Estimated by a model fitted to DFT

ML-r²SCAN+rVV10 gives rhombohedral PdCoO2(01-12) grown on tetragonal VNi3(112) an ideal work of separation of 3.2 J m-2.
ML-r²SCAN+rVV10 predicts that Al(001)/TiAl-ended antiperovskite-structured Ti3AlC(111) (remark: this method has passed no lab check, and failed one on pairs that react) has an ideal work of separation of 3.27 J m-2.
ML-r²SCAN+rVV10 predicts that Ni(111)/FeSi-structured RhSi(110) (remark: this method has passed no lab check, and failed one on pairs that react) has an ideal work of separation of 3.68 J m-2.
ML-r²SCAN+rVV10 predicts that A15 Nb3Te(110) grown on spinel MgSc2S4(110) (remark: this method failed a lab check: work of separation) has an ideal work of separation of 2.23 J m-2.
ML-r²SCAN+rVV10 predicts that orthorhombic ZrGe2(010) grown on hexagonal ZrNi3(0001) has an ideal work of separation of 3.4 J m-2.
ML-r²SCAN+rVV10 predicts that α-Ta(110) grown on cubic LuPd(111) has an ideal work of separation of 3.23 J m-2.
ML-r²SCAN+rVV10 gives tetragonal CoPt(001) grown on orthorhombic perovskite SrNbO3(010) an ideal work of separation of 2.98 J m-2.
ML-r²SCAN+rVV10 predicts that cubic NbN(100) grown on cubic LaAlO3(110) (remark: this method failed a lab check: work of separation) has an ideal work of separation of 1.82 J m-2.
ML-r²SCAN+rVV10 predicts that tetragonal LaOCl(001) grown on orthorhombic PrScO3(101) has an ideal work of separation of 0.74 J m-2.
ML-r²SCAN+rVV10 gives ilmenite-type CaSnO3(10-14) grown on orthorhombic Bi2GeO5(110) an ideal work of separation of 1.41 J m-2.
ML-r²SCAN+rVV10 predicts that tetragonal Ni3P(110) grown on NaCl-type NdSb(100) has an ideal work of separation of 1.84 J m-2.
ML-r²SCAN+rVV10 gives hexagonal AlB2(0001) grown on A15 W(100) an ideal work of separation of 5.34 J m-2.
ML-r²SCAN+rVV10 gives cubic Ir(100) grown on orthorhombic perovskite YScO3(100) (remark: this method failed a lab check: work of separation) an ideal work of separation of 2.04 J m-2.
ML-r²SCAN+rVV10 gives Fm-3m HfB12(100) on Cmc21 Ge2ON2(110) (remark: this method failed a lab check: work of separation) an ideal work of separation of 2.95 J m-2.
ML-r²SCAN+rVV10 gives orthorhombic LaRh(001) grown on body-centered cubic Nb(110) an ideal work of separation of 2.92 J m-2.
ML-r²SCAN+rVV10 predicts that hexagonal MoP(10-10) grown on trigonal CaMg2As2(0001) (remark: this method failed a lab check: work of separation) has an ideal work of separation of 1.14 J m-2.
ML-r²SCAN+rVV10 predicts that La(001)/B-ended CuAl2-structured Mo2B(001) (remark: this method has passed no lab check, and failed one on pairs that react) has an ideal work of separation of 2.94 J m-2.
ML-r²SCAN+rVV10 predicts that hexagonal Hf(10-10) grown on rock-salt ThGe(100) has an ideal work of separation of 2.67 J m-2.
ML-r²SCAN+rVV10 predicts that R-3m NaN3(11-20) on Fm-3m LiF(100) has an ideal work of separation of 0.34 J m-2.
ML-r²SCAN+rVV10 predicts that face-centered cubic Pb(111) grown on orthorhombic KAuO2(001) (remark: this method failed a lab check: work of separation) has an ideal work of separation of 0.26 J m-2.
ML-r²SCAN+rVV10 gives I4/mmm ZrH2(101) on C2/m MgV2O6(001) (remark: this method failed a lab check: work of separation) an ideal work of separation of 1.41 J m-2.
ML-r²SCAN+rVV10 predicts that Fm-3m GeTe(100) on F-43m CuI(100) has an ideal work of separation of 0.49 J m-2.
ML-r²SCAN+rVV10 predicts that spinel ZnCr2O4(100) grown on tetragonal InGaAs2(001) [zincblende (100)] has an ideal work of separation of 1.54 J m-2.
ML-r²SCAN+rVV10 predicts that cubic Laves phase ZrW2(100) grown on trigonal Ag2BaS2(0001) (remark: this method failed a lab check: work of separation) has an ideal work of separation of 2.49 J m-2.